Approximate values from a learned model for real and hypothetical materials (not first-principles results).

1. WRu2Pt (P4/mmm): ML-r²SCAN+rVV10 B0 338 GPa
2. MnGa2MoO8 (Cmmm): ML-r²SCAN+U B0 213 GPa
3. La8Ta2CoSi4Ir5 (C2): ML-r²SCAN B0 93 GPa
4. Pt3Zn2Ga (Pmmm): ML-r²SCAN B0 194 GPa
5. GaH24C13 (P1): ML-r²SCAN+rVV10 B0 10.8 GPa
6. Sr3Rh2Zn4 (C2/m): ML-r²SCAN B0 48.0 GPa
7. CaCo3Si2 (P6/mmm): ML-r²SCAN B0 157 GPa
8. Nd3As2Se (Immm): ML-r²SCAN B0 77 GPa
9. La5Ni3In2 (R-3m): ML-r²SCAN B0 51.3 GPa
10. Zn2Pd4HoBi (P63mc): ML-r²SCAN B0 114 GPa
11. TiCoNi2 (Cmcm): ML-r²SCAN B0 201 GPa
12. Hf4O3 (C2/m): ML-r²SCAN B0 198 GPa